Surrogate-model predictions

ML-r2SCAN+rVV10 gives C2/m Zn2V2O7(021) on I4/mcm CsN3(100) an interface dipole of 1.53 eV.